tetragonal CsCu4S3(101) slab in #123 by ML-DFT (r2SCAN) -> work function 3.70 eV
rhombohedral ScAl2Se4(0001) slab in #166 by ML-r²SCAN+rVV10 -> work function 3.72 eV